Machine-learning estimates, not calculations

At the surrogate HSE06 hybrid DFT level, an In_Zr-Sr_Zr pair in baddeleyite (ZrO2) shows a binding energy (In_Zr (q = 0) + Sr_Zr (q = 0) ⇌ (In_Zr-Sr_Zr) (q = 0), energy released on pairing) of 0.85 eV. According to ML-HSE06 hybrid DFT, a N_O-Sc_Hf pair in polar orthorhombic HfO2 (space group Pca21) (remark: shallow levels aren't counted) has a triple donor level (3+/2+) above E_v of 1.34 eV. According to surrogate HSE06 hybrid DFT, a C_O-Na_Ga pair in monoclinic Ga2O3 (remark: shallow levels aren't counted) has an acceptor level (0/-) above E_v of 3.39 eV. At the ML-predicted HSE06 hybrid DFT level, a Li_Si-Cr_i pair in 4H-SiC (space group P63mc) shows a binding energy (Li_Si (q = -1) + Cr_i (q = +2) ⇌ (Li_Si-Cr_i) (q = +1), energy released on pairing) of 2.99 eV. According to estimated HSE06 hybrid DFT, a Ba_Ga-Zr_Ga pair in GaAs has a binding energy (Fermi level at the conduction band minimum, energy released on pairing) of 0.34 eV. At the surrogate HSE06 hybrid DFT level, an Ag_Hf-Al_Hf pair in monoclinic ordered Hf0.5Zr0.5O2 (space group Pc) (an ordered alloy) shows a binding energy (neutral pair from neutral constituents, energy released on pairing) of 1.34 eV. At the estimated HSE06 hybrid DFT level, a B_Ge-Co_i pair in Ge shows a binding energy (B_Ge (q = -1) + Co_i (q = +1) ⇌ (B_Ge-Co_i) (q = 0), energy released on pairing) of 0.39 eV. According to surrogate HSE06 hybrid DFT, a Pd_Si-Te_Si pair in Si (remark: shallow levels aren't counted) has a double donor level (2+/+) above E_v of 0.25 eV. According to ML-estimated r2SCAN meta-GGA, platinum interstitial migration in rutile GeO2 (space group P42/mnm) (+2 charge state) has a migration barrier of 1.22 eV. At the surrogate HSE06 hybrid DFT level, a B_Al-Na_Al pair in alpha-Al2O3 (remark: shallow levels aren't counted) shows a double acceptor level (-/2-) above E_v of 2.05 eV.